Q: What does ML-DFT (r2SCAN) give for amorphous La70Ti27Sc3 oxide (remark: a learned potential made the glass)?
A: The predicted band gap E<sub>g</sub> including band-tail states is 3.66 eV.

Q: What does ML-hybrid DFT (HSE06) give for amorphous Sr69Si22Mg9 oxide (remark: a learned potential made the glass)?
A: The predicted band gap E<sub>g</sub> including band-tail states is 4.47 eV.

Task: estimate the ML-r²SCAN+D3 result for glassy S<sub>0.46</sub>As<sub>0.35</sub>Sb<sub>0.19</sub> (remark: a learned potential made the glass).
Answer: predicted band gap excluding tail states 1.70 eV

Q: What does ML-hybrid DFT (HSE06) give for glassy As<sub>0.54</sub>Si<sub>0.46</sub> (remark: a learned potential made the glass)?
A: The predicted band gap excluding tail states is 1.97 eV.

Q: What does ML-hybrid DFT (HSE06) give for glassy Ge<sub>0.41</sub>Sb<sub>0.23</sub>Te<sub>0.23</sub>Si<sub>0.13</sub> (remark: a learned potential made the glass)?
A: The predicted band gap excluding tail states is 1.32 eV.

Q: What does ML-hybrid DFT (HSE06) give for glassy Al<sub>0.64</sub>Ge<sub>0.23</sub>Y<sub>0.13</sub>O<sub>x</sub> (remark: a learned potential made the glass)?
A: The predicted band gap E<sub>g</sub> including band-tail states is 5.03 eV.

Task: estimate the ML-hybrid DFT (HSE06) result for amorphous Ca52As48 oxynitride with 23% N (remark: a learned potential made the glass).
Answer: predicted band gap E<sub>g</sub> including band-tail states 3.77 eV

Task: estimate the ML-hybrid DFT (HSE06) result for amorphous Sb36Se64 (remark: a learned potential made the glass).
Answer: predicted band gap excluding tail states 1.59 eV